Estimated by a model fitted to DFT

MgAg(100) covered by CuAl(11$\bar{2}$); ML-predicted r²SCAN+rVV10; W$_{sep}$ 2.2 J/m²
HfSi$_{2}$(001) covered by TaB$_{2}$(10$\bar{1}$1); ML-predicted r²SCAN+rVV10; W$_{sep}$ 2.6 J/m²
Fd-3m LaMg2(111) on Fm-3m Th(111); ML-predicted r²SCAN+rVV10; W$_{sep}$ 2 J/m²
Mo$_{2}$B(101) covered by Pm(0001); ML-predicted r²SCAN+rVV10; W$_{sep}$ 3.4 J/m²
KCl(110) covered by PrHg(110); ML-predicted r²SCAN+rVV10 (remark: this method failed a lab check: work of separation); W$_{sep}$ 0.4 J/m²
Fd-3m YPt2(111) on Fm-3m Au(111); ML-predicted r²SCAN+rVV10; W$_{sep}$ 3.1 J/m²
Er$_{2}$O$_{2}$Se(0001) covered by Ag$_{2}$O(100); ML-predicted r²SCAN+rVV10; W$_{sep}$ 1 J/m²
Fm-3m Co(100) on Fm-3m Pb(100); ML-predicted r²SCAN+rVV10; W$_{sep}$ 2.4 J/m²
MoN(10$\bar{1}$0) covered by TaIr$_{3}$(110); ML-predicted r²SCAN+rVV10; W$_{sep}$ 4.8 J/m²
Cr$_{2}$AlC(0001) covered by CuAu$_{3}$(100); ML-predicted r²SCAN+rVV10; W$_{sep}$ 3.9 J/m²
PaN(111) covered by Ba$_{2}$Nb$_{5}$O$_{9}$(001); ML-predicted r²SCAN+rVV10; W$_{sep}$ 2.8 J/m²
Pd$_{3}$S(110) covered by MgAg(100); ML-predicted r²SCAN+rVV10; W$_{sep}$ 3.2 J/m²
R32 Ni3S2(10-11) on P63/mmc Ti(0001); ML-predicted r²SCAN+rVV10; W$_{sep}$ 3.8 J/m²
Fm-3m Pt(111) on Fm-3m VH2(110); ML-predicted r²SCAN+rVV10; W$_{sep}$ 3.9 J/m²
AlInP$_{2}$(001) [zincblende (100)] covered by LiPd(10$\bar{1}$0); ML-predicted r²SCAN+rVV10 (remark: this method failed a lab check: work of separation); W$_{sep}$ 2.2 J/m²
Rb$_{2}$O(111) covered by CdSiAs$_{2}$(110); ML-predicted r²SCAN+rVV10; W$_{sep}$ 0.4 J/m²
LaSF(101) covered by SrTiO$_{3}$(110); ML-predicted r²SCAN+rVV10; W$_{sep}$ 1.5 J/m²
LaSF(101) covered by AuZn(100); ML-predicted r²SCAN+rVV10 (remark: this method failed a lab check: work of separation); W$_{sep}$ 1 J/m²
Si$_{2}$N$_{2}$O(100) covered by MgB$_{9}$N(0001); ML-predicted r²SCAN+rVV10; W$_{sep}$ 2.7 J/m²
Pm-3m ScPt3(100) on P63/mcm Hf5Ge3(0001); ML-predicted r²SCAN+rVV10; W$_{sep}$ 5.2 J/m²
P-3m1 Sb2Te(0001) on R-3m Bi4Te3(10-14); ML-predicted r²SCAN+rVV10 (remark: this method failed a lab check: work of separation); W$_{sep}$ 0.4 J/m²
YbHg(110) covered by ZrB$_{2}$(11$\bar{2}$0); ML-predicted r²SCAN+rVV10; W$_{sep}$ 2.4 J/m²
SiO$_{2}$(001) [P4$_{1}$2$_{1}$2] covered by LaRh(010); ML-predicted r²SCAN+rVV10 (remark: this method failed a lab check: work of separation); W$_{sep}$ 2.2 J/m²
Al$_{3}$Sc(111) deposited on W-ended WC(0001) (tungsten carbide type); ML-predicted r²SCAN+rVV10 (remark: this method has passed no lab check, and failed one on pairs that react); W$_{sep}$ 4 J/m²